Estimates from a network trained on simulations for possibly hypothetical materials (not first-principles results):

At the ML-r2SCAN+U shifted to the HSE06 gap level, Na2LaRbP2O8 [P21] shows an ideal solar conversion efficiency of a 0.5 micron thick PV cell without phonon-assisted absorption of 0.0 %. At the ML-r2SCAN+rVV10 level, CoNb2SnO7F [Pc] shows a cohesion energy of 6.02 eV per atom. According to ML-r2SCAN+rVV10, N22H4F8O2 [P-1] has an elastic stiffness C13 of 14 GPa. According to ML-r2SCAN+rVV10 shifted to the HSE06 gap, CaSr2Ba3Te6 [C2/m] has an optical anisotropy Δn (589 nm) of 0.0074. At the ML-r2SCAN+U and HSE06 level, SnRhGdSrO6 [Pc] shows a maximum shear piezoelectric coefficient d of 4.3 pC/N. According to ML-r2SCAN+rVV10, Mg2FrCsP2 [P4mm] has a cohesion energy of 2.88 eV per atom. According to ML-r2SCAN+rVV10, Ca4Nb4O15 [Cm] has a net magnetization of 0.000 μB/atom. According to ML-r2SCAN + SOC, RaHgTe2 [I4/mcm] has a conduction-band spin splitting of 0.0 meV. According to ML-r2SCAN+rVV10, Fm-3m K2S(110) on Pmc21 AlInN2(100) [wurtzite (11-20)] has a closest atomic contact across the interface of 2.38 Å. At the ML-r²SCAN level, Ni5In3Mg2Li [Pm] shows a maximum integrated spin magnetization within an atomic sphere of 0.37 μB. At the ML-GGA-PBEsol level, Ag2CuZn5Dy2 [P4/mmm] shows a calculated density of 9.07 g/cm³. At the ML-r2SCAN+U level, Cu3NiBa2O12 [I4mm] shows a root mean square (RMS) electron velocity on the Fermi surface of 1.38 ×10⁵ m/s.